Machine-learning estimates, not calculations

[ML-estimated r²SCAN+rVV10] trigonal La2O2S(01-11) with a rhombohedral Ti2O3(11-20) overlayer (remark: this method failed a lab check: work of separation): ideal work of separation = 0.89 J/m²